In₀.₁₂₅Ga₀.₈₇₅As₀.₃₁₂₅P₀.₆₈₇₅/AlAsP (P fraction 0.0625) heterostructure, coherently strained to (110)-oriented InP / ML-HSE06 with spin–orbit coupling (remark: this method failed a lab check) / VBO (In₀.₁₂₅Ga₀.₈₇₅As₀.₃₁₂₅P₀.₆₈₇₅ − AlAs₀.₉₃₇₅P₀.₀₆₂₅): 0.4 eV
GaAs/Al₀.₇₅Ga₀.₂₅As₀.₈₁₂₅P₀.₁₈₇₅ heterostructure, coherently strained to (001)-oriented InP / ML-HSE06 with spin–orbit coupling (remark: this method failed a lab check) / VBO (GaAs − Al₀.₇₅Ga₀.₂₅As₀.₈₁₂₅P₀.₁₈₇₅): 0.5 eV
AlGaAs (Al fraction 0.75)/In₀.₃₁₂₅Ga₀.₆₈₇₅As₀.₇₅P₀.₂₅ heterostructure, coherently strained to (001)-oriented In₀.₄₃₇₅Al₀.₅₆₂₅As / ML-HSE06 with spin–orbit coupling (remark: this method failed a lab check) / VBO (Al₀.₇₅Ga₀.₂₅As − In₀.₃₁₂₅Ga₀.₆₈₇₅As₀.₇₅P₀.₂₅): -0.3 eV
AlGaAs (Al fraction 0.875)/AlGaP (Al fraction 0.9375) heterostructure, coherently strained to (001)-oriented Si₀.₂₅Ge₀.₇₅ / ML-HSE06 with spin–orbit coupling (remark: this method failed a lab check) / VBO (Al₀.₈₇₅Ga₀.₁₂₅As − Al₀.₉₃₇₅Ga₀.₀₆₂₅P): 0.4 eV
AlAsP (P fraction 0.75)/AlGaAs (Al fraction 0.5) heterostructure, coherently strained to (001)-oriented InP / ML-HSE06 with spin–orbit coupling (remark: this method failed a lab check) / VBO (AlAs₀.₂₅P₀.₇₅ − Al₀.₅Ga₀.₅As): -0.4 eV
In0.125Ga0.875As/In0.375Al0.125Ga0.5As on GaP(001) / ML-HSE06 with spin–orbit coupling (remark: this method failed a lab check) / VBO (In₀.₁₂₅Ga₀.₈₇₅As − In₀.₃₇₅Al₀.₁₂₅Ga₀.₅As): 0.0 eV
AlGaSb (Al fraction 0.1875)/In₀.₀₆₂₅Al₀.₉₃₇₅As₀.₅₆₂₅Sb₀.₄₃₇₅ heterostructure, coherently strained to (110)-oriented GaSb / ML-HSE06 with spin–orbit coupling (remark: this method failed a lab check) / VBO (Al₀.₁₈₇₅Ga₀.₈₁₂₅Sb − In₀.₀₆₂₅Al₀.₉₃₇₅As₀.₅₆₂₅Sb₀.₄₃₇₅): 0.5 eV
In₀.₀₆₂₅Al₀.₆₈₇₅Ga₀.₂₅Sb/Al₀.₆₂₅Ga₀.₃₇₅As₀.₀₆₂₅Sb₀.₉₃₇₅ heterostructure, coherently strained to (001)-oriented In₀.₁₂₅Al₀.₈₇₅Sb / ML-HSE06 with spin–orbit coupling (remark: this method failed a lab check) / VBO (In₀.₀₆₂₅Al₀.₆₈₇₅Ga₀.₂₅Sb − Al₀.₆₂₅Ga₀.₃₇₅As₀.₀₆₂₅Sb₀.₉₃₇₅): -0.1 eV